# Neural-network predictions (not simulated directly)

At the ML-RPBE level, a (201) slab of Fe₅Zn₃Al₂Ge₁₂P₈ (I4/mcm, no. 140) shows a ΔE_ads(CO) at the RPBE level of -1.0 eV.
At the ML-DFT-r2SCAN level, the (114) surface of CdBi2S2F4 (I4/mmm) shows an ionization potential (IP) of 6.0 eV.
At the ML-r2SCAN+rVV10 with HSE06 band edges level, a tetragonal Hf₃Ge (100) contact to perovskite YScO₃ (001) (remark: this method failed a lab check) shows an electron injection barrier of 2.1 eV.
According to ML-r2SCAN+U, MnTi₃O₈ (Cc, no. 9) has a hole effective mass mh* of 5 m_0.
At the ML-r2SCAN+rVV10 level, ZrInLiSe₄ (C2, no. 5) shows a formation energy from the elements of -1.2 eV/atom.
At the ML-r2SCAN+rVV10 level, Pnma Sb2S3(100) on I-42d CuGaTe2(110) (remark: this method failed a lab check) shows a work per unit area to separate the interface into two free surfaces of 0.3 J/m^2.
At the ML-DFT-r2SCAN level, In₄CuNi (P4/mmm, no. 123) shows a K0 of 81 GPa.
According to ML-r2SCAN+rVV10, the (110) surface of Na3Ta2BiO8 (C2/c) has a surface energy of 0.7 J/m^2.
According to ML-DFT-r2SCAN, the Lu₅Si₃/Si (110) interface, with Al segregation has an interface energy E_int of 0.7 J/m^2.
According to ML-r2SCAN with HSE06's shift, amorphous Al₀.₄₅B₀.₂₈Si₀.₂₇O₁.₃₅₇N₀.₁₈₅ (remark: a learned potential made the glass; this method failed a lab check) has a predicted Tauc-plot optical bandgap of 6.0 eV.
According to ML-r2SCAN+U and HSE06, NiMn₂P₃O₁₂ (C2, no. 5) has an εs of 9.
At the ML-r2SCAN with hybrid band edges level, the a-B₀.₈Sc₀.₂O₁.₅–GaN interface (remark: a learned potential made the glass; this method failed a lab check) shows an electron barrier height of 3.9 eV.